# Output of a DFT surrogate for possibly hypothetical materials (not simulated directly)

| crystal | functional | result |
|---|---|---|
| HgxMg1−xS (x = 0.125)/Si1−xGex (x = 0.5) heterojunction, (001) orientation, at the in-plane lattice constant of Si0.1875Ge0.8125 | ML-HSE06 + spin-orbit coupling | estimated band gap of Si0.5Ge0.5 0.90 eV |
| InxGa1−xSb (x = 0.125)/AlSb heterojunction, (001) orientation, at the in-plane lattice constant of In0.75Ga0.25As | ML-HSE06 + spin-orbit coupling | estimated band gap of AlSb 1.24 eV |
| AlAs1−xSbx (x = 0.375)/Al0.3125Ga0.6875As0.1875Sb0.8125 heterojunction, (001) orientation, at the in-plane lattice constant of InP | ML-HSE06 + spin-orbit coupling | estimated band gap of Al0.3125Ga0.6875As0.1875Sb0.8125 1.01 eV |
| In0.875Ga0.125As/HgS0.6875Se0.25Te0.0625 on In0.625Al0.375As(001) | ML-HSE06 + spin-orbit coupling | estimated band gap of HgS0.6875Se0.25Te0.0625 0.330 eV |
| In0.6875Ga0.3125As0.5625P0.4375/GaAs1−xSbx (x = 0.375) heterojunction, (001) orientation, at the in-plane lattice constant of InP | ML-HSE06 + spin-orbit coupling | estimated band gap of GaAs0.625Sb0.375 0.630 eV |
| MgxZn1−xO (x = 0.125)/GaN heterojunction, (0001) orientation, at the in-plane lattice constant of GaN | ML-HSE06 + spin-orbit coupling | estimated band gap of GaN 3.01 eV |
| In0.5Al0.25Ga0.25As/In0.75Ga0.25As0.875P0.125 on In0.625Al0.375As(001) | ML-HSE06 + spin-orbit coupling | estimated band gap of In0.75Ga0.25As0.875P0.125 0.548 eV |
| InxGa1−xSb (x = 0.5)/InxAl1−xSb (x = 0.4375) heterojunction, (001) orientation, at the in-plane lattice constant of GaSb | ML-HSE06 + spin-orbit coupling | estimated band gap of In0.4375Al0.5625Sb 1.10 eV |
| AlxGa1−xN (x = 0.125)/InxAl1−xN (x = 0.1875) heterojunction, (0001) orientation, at the in-plane lattice constant of GaN | ML-HSE06 + spin-orbit coupling | estimated band gap of In0.1875Al0.8125N 3.82 eV |
| InxGa1−xAs (x = 0.875)/MgSe heterojunction, (110) orientation, at the in-plane lattice constant of GaP | ML-HSE06 + spin-orbit coupling | estimated band gap of MgSe 2.27 eV |
| In0.75Al0.25P0.9375Sb0.0625/InP on InP(110) | ML-HSE06 + spin-orbit coupling | estimated band gap of InP 1.38 eV |
| Zn0.4375Cd0.125Mg0.4375S0.125Se0.8125Te0.0625/In0.4375Ga0.5625As0.3125P0.6875 heterojunction, (110) orientation, at the in-plane lattice constant of InAs | ML-HSE06 + spin-orbit coupling | estimated band gap of In0.4375Ga0.5625As0.3125P0.6875 0.466 eV |
| Si1−xGex (x = 0.75)/AlxGa1−xAs (x = 0.125) heterojunction, (001) orientation, at the in-plane lattice constant of GaAs | ML-HSE06 + spin-orbit coupling | estimated band gap of Al0.125Ga0.875As 1.41 eV |
| InxGa1−xAs (x = 0.3125)/GaAs heterojunction, (001) orientation, at the in-plane lattice constant of AlP0.6875Sb0.3125 | ML-HSE06 + spin-orbit coupling | estimated band gap of GaAs 1.22 eV |
| GaAs/AlAs0.0625P0.9375 on InP(001) | ML-HSE06 + spin-orbit coupling | estimated band gap of AlAs0.0625P0.9375 1.44 eV |
| InxGa1−xAs (x = 0.0625)/InxAl1−xAs (x = 0.8125) heterojunction, (001) orientation, at the in-plane lattice constant of InAs | ML-HSE06 + spin-orbit coupling | estimated band gap of In0.8125Al0.1875As 0.617 eV |